Calculated results with some random noise added

ferroelectric orthorhombic HfO$_2$, Zr–Y complex (Zr$_{\mathrm{Hf}}$–Y$_{\mathrm{Hf}}$) by approximate HSE06 (remark: the host may rearrange around Y_Hf(+1)) → pairing energy (energy cost of separating the pair) for Y$_{\mathrm{Hf}}^{+1}$ + Zr$_{\mathrm{Hf}}^{0}$ → (Y$_{\mathrm{Hf}}$-Zr$_{\mathrm{Hf}}$)$^{+1}$ 0.24 eV